Estimated by a model fitted to DFT

Pnnm CuSe$_2$(010) on a P$\bar{6}$m2 WC(10$\bar{1}$1) substrate was studied in ML-r2SCAN+rVV10, where its work of separation equals 2.72 J/m².
Within ML-r2SCAN+rVV10, Pm-3m Cu3Au(111) on R-3c Al2O3(01-12) (remark: this method failed a lab check: work of separation) is found to have a work of separation of 1.25 J/m².
Within ML-r2SCAN+rVV10, P-3m1 CaMg2N2(10-11) on I4/mmm Ba2PbO4(110) is found to have a work of separation of 1.12 J/m².
Within ML-r2SCAN+rVV10, Fm-3m Al(110) on R-3m Ba3P2O8(0001) (remark: this method failed a lab check: work of separation) is found to have a work of separation of 0.4 J/m².
Within ML-r2SCAN+rVV10, I4/mmm Li$_2$CN$_2$(101) on a Pnma MoO$_3$(100) substrate is found to have a work of separation of 0.46 J/m².
CuAu(101) on LiAlO2(100) (γ-LiAlO2 structure) was studied in ML-r2SCAN+rVV10 (remark: this method failed a lab check: a work of adhesion's change between two substrates), where its work of separation equals 0.54 J/m².
Within ML-r2SCAN+rVV10, I4/mcm Ta$_2$Ni(110) on a Pnma GeSe(100) substrate (remark: this method failed a lab check: work of separation) is found to have a work of separation of 3.28 J/m².
Pnnm CaBr2(100) on P-62m CaAgAs(10-10) was studied in ML-r2SCAN+rVV10, where its work of separation equals 0.97 J/m².
Within ML-r2SCAN+rVV10, P63/mcm Hf5Si3(10-10) on P21/c La2Si2O7(011) (remark: this method failed a lab check: work of separation) is found to have a work of separation of 1.67 J/m².
Pm$\bar{3}$m ZrRu(100) on a P$\bar{4}$m2 InGaSb$_2$(001) [zincblende (100)] substrate was studied in ML-r2SCAN+rVV10 (remark: this method failed a lab check: work of separation), where its work of separation equals 3.85 J/m².
Within ML-r2SCAN+rVV10, P6$_3$/mmc PtSb(10$\bar{1}$0) on a P6$_3$/mmc InGaO$_3$(0001) substrate (remark: this method failed a lab check: work of separation) is found to have a work of separation of 0.79 J/m².
Within ML-r2SCAN+rVV10, Cmcm Pd$_3$Te$_2$(110) on an I4/mmm In(110) substrate is found to have a work of separation of 1.71 J/m².
Within ML-r2SCAN+rVV10, P4/nmm ZrS(001) on a R$\bar{3}$m Ti$_5$Al$_2$C$_3$(0001) substrate is found to have a work of separation of 3.01 J/m².
Within ML-r2SCAN+rVV10, I4/mcm Mo$_5$Ge$_3$(110) on a P2/c ZnWO$_4$(010) substrate (remark: this method failed a lab check: work of separation) is found to have a work of separation of 1.24 J/m².
Within ML-r2SCAN+rVV10, Fdd2 PtF$_4$(100) on a P4$_1$2$_1$2 SiO$_2$(101) substrate is found to have a work of separation of 2.37 J/m².
I4/mcm TiSb2(101) on Cmc21 Gd3GaO6(110) was studied in ML-r2SCAN+rVV10 (remark: this method failed a lab check: work of separation), where its work of separation equals 0.79 J/m².
Within ML-r2SCAN+rVV10, P$\bar{6}$m2 WC(10$\bar{1}$0) on a Pnma FeB(001) substrate is found to have a work of separation of 4.32 J/m².
P6$_3$/mmc Zn(0001) on a Fm$\bar{3}$m RbCl(110) substrate was studied in ML-r2SCAN+rVV10 (remark: this method failed a lab check: work of separation), where its work of separation equals 0.31 J/m².
P63/mmc Hf(0001) on I4/mmm TaNi2(001) was studied in ML-r2SCAN+rVV10, where its work of separation equals 4.79 J/m².
Within ML-r2SCAN+rVV10, P2$_1$/m ZrTe$_3$(001) on an Ia$\bar{3}$ Sc$_2$O$_3$(110) substrate (remark: this method failed a lab check: work of separation) is found to have a work of separation of 0.46 J/m².
Im$\bar{3}$m Cr(100) on an I4/mcm SrS$_2$(112) substrate was studied in ML-r2SCAN+rVV10 (remark: this method failed a lab check: work of separation), where its work of separation equals 2.61 J/m².
Within ML-r2SCAN+rVV10, Cmcm SrSn(001) on a P6$_3$/mmc Ti$_2$InN(0001) substrate is found to have a work of separation of 2.1 J/m².
Within ML-r2SCAN+rVV10, C2/c SrGa$_4$O$_7$(110) on a R$\bar{3}$m RbLaO$_2$(10$\bar{1}$4) substrate is found to have a work of separation of 1.47 J/m².
P6$_3$22 Ni$_3$N(11$\bar{2}$1) on a Pnma SrCaGe(001) substrate was studied in ML-r2SCAN+rVV10 (remark: this method failed a lab check: work of separation), where its work of separation equals 2.12 J/m².